Output of a DFT surrogate for known or invented materials.

formula  space group  case  theory  remark  result
CuNbS2  P-3m1  (0001) surface  ML-r²SCAN  -  surface energy 0.50 J/m²
amorphous Ta48Cu35Ga10Hf7 oxide  -  -  ML-r2SCAN+rVV10  a learned potential made the glass  formation energy -2.58 eV/atom